Estimates from a network trained on simulations for materials that may not exist

Calculations on Cs7(CN)Cl6 (C2) with ML-HSE06 hybrid DFT yield a predicted band gap of 5.64 eV.